A fitted model's guesses for real and hypothetical materials:

- Hf3La3MnAs2 [P4/nmm]: ML-r2SCAN meta-GGA Drude plasma frequency 2.53 eV
- Ti₄GaGeN₂ [P-6m2]: ML-r2SCAN meta-GGA Drude plasma frequency 4.04 eV